Rough figures, taken from calculations and perturbed at random.

Here the transition level ε(+2/+1) measured down from the CBM for a B atom occupying an Al lattice site complexed with a N monovacancy in AlN (remark: B_Al–v_N can rearrange into a lower defect) is given by approximate DFT-HSE06 as 4.39 eV.
In the approximate DFT-HSE06 description of a Hf atom occupying a Si lattice site complexed with a Mg atom occupying a Si lattice site in alpha-quartz SiO$_{2}$ (remark: the host may rearrange around Hf_Si–Mg_Si(0)), the transition level ε(0/-1) measured down from the CBM is about 4.64 eV.
The approximate DFT-HSE06 number for the transition level ε(-3/-4) measured down from the CBM of C on Al's site next to a vacancy of Al in alpha-Al2O3 (R-3c) (remark: C_Al–v_Al(-3) may not be converged; C_Al–v_Al(-4) may not be converged) is about 1.54 eV.
Estimated transition level ε(+1/0) measured down from the CBM for a substitutional S atom complexed with a C interstitial in Si (remark: S_Si–C_i(0) can rearrange into a lower defect; S_Si–C_i(0) has rearranged away from the named sites; S_Si–C_i can rearrange into a lower defect) (approximate DFT-HSE06): about 1.24 eV.
The transition level ε(+7/+5) measured down from the CBM for a N atom occupying an O lattice site complexed with a W atom occupying an In lattice site in ZnGaInO$_{4}$ (P2/m, monoclinic, ordered mixed crystal) (remark: N_O–W_In(+7) has rearranged away from the named sites; N_O–W_In(+7) may not be converged; N_O–W_In(+5) is lower with its parts further apart; the host may rearrange around N_O–W_In(+5); N_O–W_In(+5) may not be converged), according to approximate DFT-HSE06, is 3.0 eV.
With approximate DFT-HSE06, the transition level ε(+1/0) measured down from the CBM for As on Si's site next to Se on Si's site in diamond cubic Si (Fd-3m) is about 0.69 eV.
At the approximate DFT-HSE06 level, the transition level ε(+1/0) measured down from the CBM for S on N's site next to a vacancy of B in BN (F-43m) (remark: S_N–v_B(0) has rearranged away from the named sites) is 5.3 eV.
According to approximate DFT-HSE06, the transition level ε(+2/+1) measured down from the CBM for Mg on Al's site next to N on O's site in α-Al2O3 (R-3c) equals about 6.75 eV.
The transition level ε(+6/+4) measured down from the CBM obtained with approximate DFT-HSE06 for interstitial N next to interstitial N in monoclinic HfO2 (P21/c) (remark: N_i–N_i(+6) may not be converged) is 5.50 eV.
For reference, the approximate DFT-HSE06 transition level ε(+1/0) measured down from the CBM for a C atom occupying a N lattice site complexed with antisite O on the N sublattice in sinoite (Si$_{2}$N$_{2}$O) (remark: C_N–O_N(0) has rearranged away from the named sites) is 5.23 eV.
If you need the transition level ε(-2/-3) measured down from the CBM for a La atom occupying a Hf lattice site complexed with a Ti atom occupying a Hf lattice site in ZrHfO$_{4}$ (Pc, monoclinic, ordered mixed crystal), approximate DFT-HSE06 gives about 0.39 eV.
Result for a Mg atom occupying a Si lattice site complexed with a N atom occupying a C lattice site in 4H-SiC, approximate DFT-HSE06 level, transition level ε(0/-1) measured down from the CBM: 1.90 eV.
Here the transition level ε(-1/-3) measured down from the CBM for a C atom occupying an O lattice site complexed with a Li interstitial in m-HfO$_{2}$ (remark: at or just beyond a band edge in HSE06) is given by approximate DFT-HSE06 as 0.1 eV.
The approximate DFT-HSE06 value of the transition level ε(-2/-3) measured down from the CBM for B on Si's site next to Ti on Hf's site in HfSiO4 (I41/amd) is 0.64 eV.
In this work, the transition level ε(0/-1) measured down from the CBM for a Cl atom occupying an O lattice site complexed with a Zn monovacancy in ZnO at the approximate DFT-HSE06 level is 1.72 eV.
For an Y atom occupying an Al lattice site complexed with an O monovacancy in alpha-Al$_{2}$O$_{3}$ (R$\bar{3}$c, rhombohedral), the transition level ε(-1/-2) measured down from the CBM at the approximate DFT-HSE06 level of theory is about 0.1 eV.
Note that the approximate DFT-HSE06 transition level ε(+7/+5) measured down from the CBM for Ge on Zr's site next to N on O's site in monoclinic ZrO2 (P21/c) (remark: the host may rearrange around Ge_Zr–N_O(+7); Ge_Zr–N_O(+7) may not be converged; Ge_Zr–N_O(+5) has rearranged away from the named sites) is about 5.0 eV.
